Surrogate-model predictions for possibly hypothetical materials.

Within ML-r²SCAN, ZnPdRh2Sc4 in No. 166 is found to have an interband imaginary permittivity ε″ at 1 eV of 21.7.
Within ML-r²SCAN, Al2Ni2YSi in No. 191 is found to have an interband imaginary permittivity ε″ at 1 eV of 20.6.
Within ML-r²SCAN, Au5Rh3Pd6Hg3S in No. 55 is found to have an interband imaginary permittivity ε″ at 1 eV of 42.0.
Within ML-r2SCAN+rVV10, Ta2NTe2 in No. 164 is found to have an interband imaginary permittivity ε″ at 1 eV of 16.6.